Machine-learning estimates, not calculations

| formula | functional | remark | work of separation [J/m²] |
|---|---|---|---|
| cubic TiW(111) [bcc (111)]/trigonal V6C5(0001) | ML-predicted r2SCAN+rVV10 | - | 5.11 |
| P63/mmc AuSn(10-11) on P63/mmc Os(0001) | ML-predicted r2SCAN+rVV10 | - | 2.95 |
| monoclinic Pd5B2(100)/AuCu3-type TmIn3(111) | ML-predicted r2SCAN+rVV10 | - | 2.83 |
| body-centered tetragonal In(001)/orthorhombic Ag2BaSnSe4(001) | ML-predicted r2SCAN+rVV10 | this method failed a lab check: work of separation | 0.48 |